compound & functional & remark & energy of formation ΔEf [eV atom⁻¹] \\
\hline
amorphous cobalt-iron-boron (70 at.% Co, 3 at.% Fe and 27 at.% B) & ML-DFT (r2SCAN) & a learned potential made the glass & 0.00 \\
non-crystalline Sn₁₄Zn₁₄Ga₁₂O₆₀ & ML-r²SCAN+rVV10 & a learned potential made the glass & -1.78 \\
amorphous Fe46Ta40Ca14 oxide & ML-r²SCAN+rVV10 & a learned potential made the glass & -2.76 \\
amorphous Y62F38 at 2.518 g/cm³ & ML-r²SCAN+rVV10 & a learned potential made the glass & -1.66 \\
amorphous Zn61Y14As14Si11 oxide & ML-r²SCAN+rVV10 & a learned potential made the glass & -2.15 \\
amorphous Sn90B10 oxide & ML-r²SCAN+rVV10 & a learned potential made the glass & -1.77 \\
non-crystalline silicon-phosphorus-carbon (47 at.% Si, 43 at.% P and 10 at.% C, 2.741 g/cm3) & ML-r²SCAN+rVV10 & a learned potential made the glass & 0.12 \\
non-crystalline Si₁₄.₁Zr₉.₂La₆Al₆O₆₄.₇ & ML-r²SCAN+rVV10 & a learned potential made the glass & -3.34 \\